C8 Ce3 Hf9 P4 (Pmm2, orthorhombic) by ML-r2SCAN meta-GGA -> magnitude of the spin polarization at the Fermi level 2.7 %
Ga3 Mn1 Sc3 Si2 (P6̄2m, hexagonal) by ML-r2SCAN meta-GGA -> largest magnetic moment from the spin density integrated over an atomic sphere 3.05 μB
O5 Si1 Y2 (Cmcm, orthorhombic), calculated at 300 K by ML-r2SCAN meta-GGA -> constant-volume heat capacity 2.17 MJ/(m³ K)
ScTiAu6 (P4/mmm) by ML-r2SCAN meta-GGA -> total DOS at the Fermi energy calculated with SOC 0.503 per eV per atom
Au6 Fe1 Ta1 (Pmm2, orthorhombic) by ML-r2SCAN meta-GGA -> hyperbolic window width 0.000 eV
Ca4HfMo3N8 (R-3m) by ML-r2SCAN meta-GGA -> total DOS at the Fermi energy calculated with SOC 0.290 per eV per atom
Ga2 Mn1 Mo1 O6 (C2/c, monoclinic) by ML-r2SCAN+U -> hole DOS effective mass 7.9 m_e
K4NiO4 (P42/nmc) by ML-r2SCAN meta-GGA -> electron effective mass along [001] 32 m_e